# Neural-network predictions for possibly hypothetical materials (not simulated directly)

When the Al_Ge defect in cubic PtTiGe [F-43m] (defect formation energy minimized over growth conditions) is calculated with ML-r²SCAN with HSE06 band edges (remark: further charges may be stable), the formation energy (EF = Eg/2) is -0.23 eV.
When monoclinic Sn2Ag6Co6In9La9 [C2/m] is calculated with ML-r2SCAN, the predicted band gap is 0.00 eV.
When orthorhombic Ta3TlLa2O12 [Cmce] is calculated with ML-r2SCAN (remark: without LO-TO splitting), the highest phonon wavenumber at q = 0 (without LO–TO splitting) is 885 cm^-1.
When the ZnSe1−xTex (x = 0.6875)–AlxGa1−xSb (x = 0.375) heterointerface, pseudomorphic on InAs(001) is calculated with ML-HSE06 + SOC (remark: this method failed a lab check), the band offset CBM(Al0.375Ga0.625Sb) − CBM(ZnSe0.3125Te0.6875) is 0.14 eV.
When TiNb3O6 (10-11) (R-3) with a Zr5Si3 (10-10) (P6_3/mcm) overlayer is calculated with ML-r²SCAN+rVV10 with HSE06 band edges (remark: this method failed a lab check), the Schottky barrier height for electrons is 0.46 eV.
We ran ML-r²SCAN+rVV10 on In5SbP4 [P321] and found that its shear modulus is 29.5 GPa.
When In0.125Ga0.875As0.125Sb0.875/In0.625Al0.25Ga0.125As0.5625Sb0.4375 on In0.75Al0.25As(001) is calculated with ML-HSE06 + SOC (remark: this method failed a lab check), the band offset VBM(In0.125Ga0.875As0.125Sb0.875) − VBM(In0.625Al0.25Ga0.125As0.5625Sb0.4375) is 0.36 eV.
We ran ML-HSEsol on rhombohedral Ag3SbTe3 [R-3] and found that its high-frequency dielectric constant is 19.8.